# Approximate values from a learned model for known or invented materials (not first-principles results)

Compound	Symmetry	System	Functional	Remark	Result
In0.3125Al0.125Ga0.5625N/AlN heterojunction on GaN(10−10)	-	-	ML-HSE06 + SOC	this method failed a lab check	CBO (AlN relative to In0.3125Al0.125Ga0.5625N) 1.72 eV
BeSe	P6_3mc, no. 186	(21-30) face, from the bulk band edges	ML-r2SCAN meta-GGA	-	IP 6.08 eV
Tb2Bi	Pnma, no. 62	-	ML-r2SCAN meta-GGA	-	plasma frequency 2.16 eV
KNb0.5Sb0.5O3/KTaO3 heterojunction on SrTiO3(001)	-	-	an ML model of a dielectric-dependent hybrid + SOC	this method failed a lab check	VBO (KNb0.5Sb0.5O3 relative to KTaO3) -0.26 eV
Mo(C) alloy at 700 K	-	-	ML-r2SCAN meta-GGA	-	free energy of grain boundary segregation -2.24 eV
Sc2Al3FeSi3O15	P2_1/c, no. 14	-	ML-r2SCAN+rVV10	-	predicted Eg 2.05 eV
CsHfAgSnTe3S2	P-1, no. 2	-	ML-HSE06 hybrid DFT	-	predicted Eg 0.88 eV
Pm-3m MgPd(110) on P-43m Cu3NbS4(110)	-	-	ML-r2SCAN+rVV10 with HSE06 band edges	this method failed a lab check	barrier height ΦBn 0.84 eV
non-crystalline Al2O3/BaO-doped SiO2 (11.1 mol% Al2O3 and 11.1 mol% BaO)	-	-	ML-r2SCAN with HSE06's shift	a learned potential made the glass; this method failed a lab check	predicted Tauc band gap 6.71 eV
W24N47Br	P1, no. 1	(10-2) face, from the bulk band edges	ML-r2SCAN meta-GGA	-	IP 5.59 eV
Ga4Ge9Te9Se6	P-1	-	ML-r2SCAN+rVV10	-	electron effective mass 0.37 m₀
ErBiW2O9	Pnma, no. 62	(210) face	ML-r2SCAN meta-GGA	4f levels left out	IP 7.48 eV
ordered AgBSe1.5S0.5	C2, no. 5	(201) face, from the bulk band edges	ML-HSE06 hybrid DFT	-	IP 5.88 eV
Ca2FeW3O12	Cm, no. 8	-	ML-r2SCAN meta-GGA	-	formation enthalpy -2.53 eV/atom
Cs2TiSe3	C2/m, no. 12	-	ML-r2SCAN+rVV10	-	modulus of elasticity in shear 6.4 GPa
CuInSe2 (110) [I-42d] with a Pd2Si (10-10) [P-62m] overlayer, coincidence cell 2	-	-	ML-r2SCAN+rVV10 with HSE06 band edges	this method failed a lab check	barrier height ΦBn 0.00 eV